Ta₁₃Rh₃ (Amm2) was studied in ML-r²SCAN, where its elastic constant C11 equals 339 GPa.
Sn₂Al₆C (Fm3̄m) was studied in ML-r²SCAN, where its elastic constant C11 equals 109 GPa.
Rh₄PtMg₅ (P4/mmm) was studied in ML-r²SCAN, where its elastic constant C11 equals 203 GPa.
Within ML-r²SCAN, BaPtF6 (P-31c) is found to have an elastic constant C11 of 66 GPa.
CoPd₃Se (P2₁) was studied in ML-r²SCAN, where its elastic constant C11 equals 173 GPa.
Hf₃Zr₆Si₁₆Ni₆Ge₂ (P6̄m2) was studied in ML-r²SCAN, where its elastic constant C11 equals 278 GPa.
PtCuThAu (P4mm) was studied in ML-r²SCAN, where its elastic constant C11 equals 181 GPa.
Within ML-r²SCAN, Y2PdIr3Ge4 (P-4m2) is found to have an elastic constant C11 of 208 GPa.
RaSeS₃ (P2₁2₁2₁) was studied in ML-r2SCAN+rVV10, where its elastic constant C11 equals 46 GPa.
Within ML-r²SCAN, MgWAg₂ (P4/nmm) is found to have an elastic constant C11 of 193 GPa.
Within ML-r2SCAN+rVV10, Y₃V₈Sn₂PSe₁₈ (I4/mmm) is found to have an elastic constant C11 of 114 GPa.
Within ML-r²SCAN, Zr2CoNi (P21/m) is found to have an elastic constant C11 of 179 GPa.
Within ML-r2SCAN+U, CeGdAm3Sc3O12 (Pc) is found to have an elastic constant C11 of 262 GPa.
Within ML-r²SCAN, Nb₂Pd₉Cu (P4/mmm) is found to have an elastic constant C11 of 275 GPa.
Within ML-r²SCAN, CaLaIr (P21/m) is found to have an elastic constant C11 of 66 GPa.
Sc16Ga16AgAu7 (Cm) was studied in ML-r²SCAN, where its elastic constant C11 equals 162 GPa.
Within ML-r²SCAN, RaCa₂MgSi₂O₈ (I4₁md) is found to have an elastic constant C11 of 199 GPa.
Within ML-r²SCAN, HfGaSi₂ (P4/nmm) is found to have an elastic constant C11 of 230 GPa.
Ag₂ZnGa₂ (R3m) was studied in ML-r²SCAN, where its elastic constant C11 equals 113 GPa.
LuNi₂As₂ (I4/mmm) was studied in ML-r²SCAN, where its elastic constant C11 equals 205 GPa.
Within ML-r²SCAN, La₂Ag₃AuSi₄ (P4̄m2) is found to have an elastic constant C11 of 155 GPa.
Within ML-r²SCAN, ScPt₃Al₂ (P3̄m1) is found to have an elastic constant C11 of 260 GPa.
Within ML-r²SCAN, La₂Ru₁₂Si₇ (P6̄) is found to have an elastic constant C11 of 320 GPa.
MgCo₄B (P6/mmm) was studied in ML-r²SCAN, where its elastic constant C11 equals 268 GPa.